ML estimates for known or invented materials

Ag5Al2 in #15 | ML-DFT (r2SCAN) | estimated bandgap energy: 0.00 eV
Ta in Im-3m, dilute P solute | ML-DFT (r2SCAN) | dissolution energy from the elemental solute: -0.73 eV
Ta4Ru3 in #166, (10-14) surface | an ML model of the study of adsorption in HSE06+D4 (starting from r2SCAN's structures) | E_ads(S) from HSE06+D4: -3.40 eV
amorphous Ti67H33 at 1.958 g/cm³ | ML-DFT (r2SCAN) (remark: a learned potential made the glass) | DC dielectric constant: 15.2
Y4In2O9 in #14, (In_Y + Y_In) defect complex, charge: 0 | ML-DFT (r2SCAN) | total energy change on exchanging the positions of two nearby atoms: 0.43 eV
AgSbS2 in R-3m, (0001) surface | ML-DFT (r2SCAN) | surface energy γ: 0.26 J m-2
Cu(111) on TiO2(100) (rutile structure) | ML-r2SCAN+rVV10 (remark: this method failed a lab check) | interfacial cleavage energy: 0.72 J m-2
Ba6Sc3Ga3Te5Se10 in #36 | ML-HSEsol | estimated bandgap energy: 1.61 eV
LuRh3C in #221 | ML-DFT (r2SCAN) | ω_p: 1.64 eV
a-In0.67Ga0.15Mg0.1Zn0.08O1.41 | ML-r2SCAN+rVV10 (remark: a learned potential made the glass) | Young's modulus: 110 GPa
a-Si0.92Bi0.08O1.96 | ML-r2SCAN+rVV10 (remark: a learned potential made the glass) | Young's modulus: 62 GPa
Ba2HfGeO6 in #15 | ML-DFT (r2SCAN) (remark: without LO-TO splitting) | highest Γ-point phonon frequency: 815 1/cm
Bi2SiSe5 in #166 | ML-r2SCAN+rVV10 | G: 15.9 GPa
F-43m SiC(110) on I41/a CaWO4(101), fit 3 | ML-r2SCAN+rVV10 (remark: this method failed a lab check) | work of separation (WoS): 1.10 J m-2
Ti3Ta2Ag in #164, (01-13) surface | ML-DFT (r2SCAN) | E_vac − E_F: 4.24 eV
amorphous Fe43Hf32Al25 oxynitride with 23% N | ML-r2SCAN+rVV10 (remark: a learned potential made the glass) | energy of formation: -2.50 eV atom⁻¹